According to an ML model of a learned potential, amorphous Al42La36Si13Ti9 oxide has a density of 4.33 g/cm³. At the ML model of a learned potential level, amorphous silicon-antimony-tellurium-selenium (6 at.% Si, 6 at.% Sb, 68 at.% Te and 20 at.% Se) shows a density of 5.31 g/cm³. According to an ML model of a learned potential, amorphous gallium-arsenic-tellurium-selenium (24 at.% Ga, 38 at.% As, 15 at.% Te and 23 at.% Se) has a density of 4.80 g/cm³. According to an ML model of a learned potential, amorphous Sc-Si-O (cation ratio Sc:Si = 65:35) has a density of 3.30 g/cm³.